ML-HSE06+SOC predicts that the Cd0.4375Zn0.5625Se/Al0.5In0.5As heterojunction on InAs0.4375P0.5625(001) (remark: this method failed a lab check) has a hole barrier from the first layer into the second of -0.57 eV.
ML-r²SCAN, averaged at 300 K, over all directions predicts that SrTcN3 (space group C2/c) has a mean hole mass of 4.1 mₑ.
ML-r²SCAN+rVV10 predicts that ZnAl2Te2Se2 (space group P1, no. 1) (at 300 K) has an isotopically pure lattice thermal conductivity of 7.8 W/(m K).
ML-vdW-DF3-opt2 gives CuNb8Si2S16F6 (space group P-3m1, no. 164) a predicted band gap of 0.00 eV.
ML-r²SCAN, quasi-harmonic to first order predicts that ScB4 (space group P4/mbm, no. 127) has a mean linear thermal expansion at 300 K by r2SCAN of 6.3 10⁻⁶/K.
ML-r2SCAN meta-GGA predicts that Cs2(S2)F6 (space group P1, no. 1) has an electron effective mass of 3.5 electron masses.
ML-r2SCAN meta-GGA predicts that a neutral missing Cu atom (VCu) in InCuAsSe2S2 (space group P2_1/c, no. 14) (Cu-rich) has a formation energy of 1.07 eV.
ML-r2SCAN meta-GGA gives the (100) surface of Y2Sc2InGaSn8Pd6 (space group P1) a work function of 4.25 eV.
ML-RPBE gives a (121)-oriented Hf3Ni4Al4 surface (space group Immm, no. 71) an adsorption energy of N by RPBE of -1.69 eV.
ML-r2SCAN meta-GGA gives HfSr on Al2O3 (remark: a learned potential made the glass; this method failed a lab check) an effective work function of 3.27 eV.
ML-r2SCAN meta-GGA gives a (001)-oriented AlAsTe3 surface (space group P2_1/m, no. 11) an adsorption energy of O by r2SCAN of 1.40 eV.
ML-r²SCAN+rVV10 gives ZnInSbTe (space group P3m1, no. 156) a bulk modulus of 46.1 GPa.
ML-r²SCAN+rVV10 gives a (001)-oriented Hf3Cl2 surface (space group P4/mnc, no. 128) a work function of 3.55 eV.
ML-r2SCAN meta-GGA gives Cu8(NH2)3(OH)2F11 (space group P1, no. 1) an electronic permittivity by r2SCAN of 3.19.
an ML model of the bands' velocities (r²SCAN, with PBEsol's spin-orbit correction) gives Lu2GaCoGePd (space group Imm2, no. 44) a plasma energy in r2SCAN of 2.59 eV.
ML-r2SCAN meta-GGA gives TiVW (space group Imma, no. 74) a bulk modulus of 197 GPa.
ML-r²SCAN+rVV10 gives C7H8CdN4O5S (space group P2_1, no. 4) a hole mass of 7.9 m_e.
ML-r²SCAN+rVV10 gives the Mg (0001)/monolayer α-In2Se3 (tetrahedral In down) contact a unrelaxed work of separation of 1.00 J/m².
ML-r²SCAN+rVV10 predicts that Fr2LiH3 (space group Cmcm, no. 63) has a formation energy of -0.29 eV per atom.
ML-HSE06+SOC predicts that the Al0.125In0.875P/Al0.6875Ga0.3125As0.8125Sb0.1875 heterojunction on GaAs(001) (remark: this method failed a lab check) has an electron barrier from the first layer into the second of 0.23 eV.
ML-r2SCAN meta-GGA predicts that a (11-20)-oriented Y5OsC4 surface (space group R-3m, no. 166) has a work function of 2.83 eV.
ML-r2SCAN meta-GGA predicts that glassy 65.8La2O3–29.1SiO2–5.1Y2O3 (mol%) (remark: a learned potential made the glass) has a predicted gap with tail states of 4.03 eV.
ML-r2SCAN meta-GGA gives Os3Lu on Al2O3 (remark: a learned potential made the glass; this method failed a lab check) an effective work function of 3.74 eV.
ML-r2SCAN meta-GGA predicts that ordered Mg0.8Cd0.2Te (space group R3m, no. 160) has a predicted band gap of 2.23 eV.